At the ML-DFT-r2SCAN level, rhombohedral Y2Cu4Co13 (space group R3m, #160) shows a current spin polarization of 75 %.